## Li5V12O30 (P2/m)
ML-r2SCAN meta-GGA results
G-modulus: 42.8 GPa

## Sc₂SiTe₂ (P6₃/mmc, hexagonal)
ML-r2SCAN+rVV10 results
G-modulus: 21.7 GPa

## Ga₂MgSr₂P₄ (C2/m, monoclinic)
ML-r2SCAN meta-GGA results
G-modulus: 31.2 GPa

## Fe₇Nb₂Ta (R3̄m, rhombohedral)
ML-r2SCAN meta-GGA results
G-modulus: 95 GPa

## Ti₃SIBr₆ (P3m1, trigonal)
ML-r2SCAN+U+rVV10 results
G-modulus: 12.5 GPa

## TiAlScMgO₆ (R3, rhombohedral)
ML-r2SCAN meta-GGA results
G-modulus: 102 GPa

## Cr₄RhSc (F4̄3m, cubic)
ML-r2SCAN meta-GGA results
G-modulus: 64 GPa

## GaMn₄CuSe₈ (F4̄3m, cubic)
ML-r2SCAN meta-GGA results
G-modulus: 23.6 GPa

## Hf₄Y₂SrTe₁₂ (C2/m, monoclinic)
ML-r2SCAN meta-GGA results
G-modulus: 14.3 GPa

## Pt₃Co₃Mg₂ (P6₃/mmc, hexagonal)
ML-r2SCAN meta-GGA results
G-modulus: 61 GPa

## ScLaSeO₂ (Pnma, orthorhombic)
ML-r2SCAN meta-GGA results
G-modulus: 52 GPa

## Hg₁₅Ge₂Te₂₀S₃ (P1̄, triclinic)
ML-r2SCAN+rVV10 results
G-modulus: 11.2 GPa

## ZnNiReSb (Immm, orthorhombic)
ML-r2SCAN meta-GGA results
G-modulus: 50 GPa

## Hf₃Lu₄Te₁₂ (P1̄, triclinic)
ML-r2SCAN+rVV10 results
G-modulus: 19.8 GPa

## Sn₃Ag₅Sb₂Te₂Se₄ (I4̄m2, tetragonal)
ML-r2SCAN+rVV10 results
G-modulus: 12.9 GPa

## PtMn₃O₈ (R3̄m, rhombohedral)
ML-r2SCAN+U results
G-modulus: 49 GPa